Estimates for ideal, clean interfaces

cubic GaP (110) covered by fcc Pd (111)
functional: estimated r²SCAN+rVV10
remark: this method failed a lab check: work of separation
W_sep: 2.6 J m-2

C15 ZrW2 (111) covered by hexagonal La10Si8O3 (10-10)
functional: estimated r²SCAN+rVV10
W_sep: 3.4 J m-2

P63/mmc Hf(10-10) on P63/mmc NiSb(10-10)
functional: estimated r²SCAN+rVV10
W_sep: 3.4 J m-2

tetragonal MnO2 (100) covered by tetragonal CoGa3 (100)
functional: estimated r²SCAN+rVV10
remark: this method failed a lab check: work of separation
W_sep: 2 J m-2

tetragonal Zr3Ge (100) covered by hexagonal YB2 (11-20)
functional: estimated r²SCAN+rVV10
W_sep: 3.3 J m-2

Fm-3m ThN(100) on Im-3 IrAs3(100)
functional: estimated r²SCAN+rVV10
remark: this method failed a lab check: work of separation
W_sep: 2.2 J m-2

fcc Cu (100) covered by hexagonal Ti (10-10)
functional: estimated r²SCAN+rVV10
W_sep: 4.1 J m-2

fluorite-type PtIn2 (110) covered by hexagonal Zr (10-11)
functional: estimated r²SCAN+rVV10
W_sep: 3 J m-2

α-V2C (110) covered by orthorhombic Co2Si (001)
functional: estimated r²SCAN+rVV10
W_sep: 5.6 J m-2

cubic NaBr (110) covered by cubic CoCr2O4 (110)
functional: estimated r²SCAN+rVV10
W_sep: 0.7 J m-2

Fm-3m TbTe(100) on I41/amd Sn(100)
functional: estimated r²SCAN+rVV10
W_sep: 0.9 J m-2

c-BN (110) covered by tetragonal Zr5Te4 (100)
functional: estimated r²SCAN+rVV10
remark: this method failed a lab check: work of separation
W_sep: 0.6 J m-2

tetragonal AgAlSe2 (110) covered by tetragonal MgF2 (110)
functional: estimated r²SCAN+rVV10
W_sep: 0.4 J m-2

hexagonal PtSn (10-10) covered by cubic Co2MnSi (110)
functional: estimated r²SCAN+rVV10
W_sep: 2.6 J m-2

F-43m ScPtSb(110) on I-42d CuAlSe2(110)
functional: estimated r²SCAN+rVV10
W_sep: 1 J m-2

tetragonal YPO4 (110) covered by tetragonal Ta3B2 (100)
functional: estimated r²SCAN+rVV10
remark: this method failed a lab check: work of separation
W_sep: 1.3 J m-2

Cu3Au (111)/rock salt-structured TiC (001) interface
functional: estimated r²SCAN+rVV10
remark: this method has passed no lab check, and failed one on pairs that react
W_sep: 2.1 J m-2

hexagonal Re (0001) covered by cubic PtAl (110)
functional: estimated r²SCAN+rVV10
W_sep: 3.5 J m-2

cubic Cu3Au (111) covered by rutile RuO2 (101)
functional: estimated r²SCAN+rVV10
W_sep: 1.8 J m-2

bcc Na (100) covered by bcc Li (100)
functional: estimated r²SCAN+rVV10
W_sep: 0.5 J m-2

SiO2 (100) (I-42d) covered by fcc Au (111)
functional: estimated r²SCAN+rVV10
remark: this method failed a lab check: work of separation
W_sep: 1.3 J m-2

stannite Ag2ZnSnS4 (110) covered by fcc Al (100)
functional: estimated r²SCAN+rVV10
remark: this method failed a lab check: work of separation
W_sep: 1.3 J m-2

I4/mcm Mo5Si3(100) on I4/mmm Ba2PbO4(001)
functional: estimated r²SCAN+rVV10
remark: this method failed a lab check: work of separation
W_sep: 3.1 J m-2

cubic CoSi2 (110) covered by hexagonal WN (10-10)
functional: estimated r²SCAN+rVV10
W_sep: 2 J m-2

Pm-3m YAg(100) on Im-3m Na(100)
functional: estimated r²SCAN+rVV10
W_sep: 1.1 J m-2

P6/mmm YbSi2(10-11) on Pm-3m YMg(100)
functional: estimated r²SCAN+rVV10
W_sep: 2.4 J m-2

hexagonal Zr (0001) covered by hexagonal Ti (0001)
functional: estimated r²SCAN+rVV10
W_sep: 4 J m-2

fcc Th (110) covered by tetragonal TaO2 (101)
functional: estimated r²SCAN+rVV10
W_sep: 2 J m-2

tetragonal LaOF (001) covered by hexagonal WSe2 (0001)
functional: estimated r²SCAN+rVV10
W_sep: 0.3 J m-2

Pnma ZrPtGe(001) on R-3m Ba2PCl(0001)
functional: estimated r²SCAN+rVV10
remark: this method failed a lab check: work of separation
W_sep: 0.8 J m-2

orthorhombic SrHfO3 (010) covered by TiSi2 (010) (Cmcm)
functional: estimated r²SCAN+rVV10
remark: this method failed a lab check: work of separation
W_sep: 1.6 J m-2

C15 LuIr2 (100) covered by hexagonal ZrB2 (11-20)
functional: estimated r²SCAN+rVV10
W_sep: 4.4 J m-2